At the ML-r²SCAN+rVV10 with HSE06 band edges level, the TiN (001)/LaAlO₃ (101̄0) interface shows an electron barrier of 0.88 eV.
According to ML-r²SCAN+rVV10 with HSE06 band edges, Cu(001) on Ga2O3(01−12) (corundum structure) has an electron barrier of 1.34 eV.
According to ML-r²SCAN+rVV10 with HSE06 band edges, Ni(001) on AlN(11−20) (wurtzite structure) has an electron barrier of 3.09 eV.
According to ML-r²SCAN+rVV10 with HSE06 band edges, the Ru (0001)/KBr (110) interface has an electron barrier of 2.08 eV.
According to ML-r²SCAN+rVV10 with HSE06 band edges, Zn(0001) on WO3(010) (monoclinic tungsten trioxide structure) has an electron barrier of 0.12 eV.
At the ML-r²SCAN+rVV10 with HSE06 band edges level, the Cr (110)/KMgF₃ (110) interface shows an electron barrier of 3.04 eV.
According to ML-r²SCAN+rVV10 with HSE06 band edges, the Be (0001)/polar orthorhombic hafnia-type ZrO₂ (100) interface has an electron barrier of 1.31 eV.
At the ML-r²SCAN+rVV10 with HSE06 band edges level, the Ag (111)/zinc blende-type SiC (110) interface shows an electron barrier of 0.56 eV.
According to ML-r²SCAN+rVV10 with HSE06 band edges, the CuZn (110)/NaCl (110) interface has an electron barrier of 2.98 eV.
According to ML-r²SCAN+rVV10 with HSE06 band edges, the Au (111)/BaF₂ (110) interface has an electron barrier of 5.11 eV.
At the ML-r²SCAN+rVV10 with HSE06 band edges level, the Na (110)/SrO (001) interface shows an electron barrier of 1.42 eV.
At the ML-r²SCAN+rVV10 with HSE06 band edges level, Fe(110) on CaWO4(112) (scheelite structure) shows an electron barrier of 1.21 eV.
According to ML-r²SCAN+rVV10 with HSE06 band edges, the Ta (110)/Ta₃N₅ (110) interface has an electron barrier of 0.28 eV.
At the ML-r²SCAN+rVV10 with HSE06 band edges level, the Pt₃Sn (111)/YAlO₃ (010) interface shows an electron barrier of 4.48 eV.
At the ML-r²SCAN+rVV10 with HSE06 band edges level, the Ni (111)/BaO-terminated BaTiO₃ (001) interface shows an electron barrier of 1.81 eV.
According to ML-r²SCAN+rVV10 with HSE06 band edges, the TiN (001)/GaPO₄ (011̄2) interface has an electron barrier of 1.82 eV.
According to ML-r²SCAN+rVV10 with HSE06 band edges, the Al (001)/polar orthorhombic hafnia-type ZrO₂ (110) interface has an electron barrier of 1.30 eV.
At the ML-r²SCAN+rVV10 with HSE06 band edges level, the Ni (111)/CaF₂ (111) interface shows an electron barrier of 3.82 eV.
According to ML-r²SCAN+rVV10 with HSE06 band edges, In(101) on LiCl(110) (rock salt structure) has an electron barrier of 3.70 eV.
According to ML-r²SCAN+rVV10 with HSE06 band edges, CuZn(110) on Zr-ended SrZrO3(010) (orthorhombic perovskite structure) has an electron barrier of 2.08 eV.
According to ML-r²SCAN+rVV10 with HSE06 band edges, the Tl (0001)/AlF₃ (101̄0) interface has an electron barrier of 1.51 eV.
According to ML-r²SCAN+rVV10 with HSE06 band edges, the Tl (0001)/ThO₂ (110) interface has an electron barrier of 2.95 eV.
At the ML-r²SCAN+rVV10 with HSE06 band edges level, the Mo (110)/LiGaO₂ (100) interface shows an electron barrier of 1.15 eV.
According to ML-r²SCAN+rVV10 with HSE06 band edges, Ni(001) on LaAlO3(11−20) (rhombohedral perovskite structure) has an electron barrier of 1.64 eV.
At the ML-r²SCAN+rVV10 with HSE06 band edges level, the Pt₃Sn (111)/ZnF₂ (110) interface shows an electron barrier of 1.55 eV.
According to ML-r²SCAN+rVV10 with HSE06 band edges, the Ag (001)/α-cristobalite-type SiO₂ (001) interface has an electron barrier of 3.43 eV.
According to ML-r²SCAN+rVV10 with HSE06 band edges, W(110) on KCl(110) (rock salt structure) has an electron barrier of 2.09 eV.
According to ML-r²SCAN+rVV10 with HSE06 band edges, the V (110)/bixbyite-type In₂O₃ (110) interface has an electron barrier of -0.62 eV.
According to ML-r²SCAN+rVV10 with HSE06 band edges, the Ta (110)/Mg-terminated KMgF₃ (001) interface has an electron barrier of 3.54 eV.
At the ML-r²SCAN+rVV10 with HSE06 band edges level, In(101) on ScN(001) (rock salt structure) shows an electron barrier of -0.38 eV.
At the ML-r²SCAN+rVV10 with HSE06 band edges level, Ni(001) on LaInO3(001) (orthorhombic perovskite structure) shows an electron barrier of 1.45 eV.
According to ML-r²SCAN+rVV10 with HSE06 band edges, the Zn (0001)/SrMoO₄ (112) interface has an electron barrier of 1.00 eV.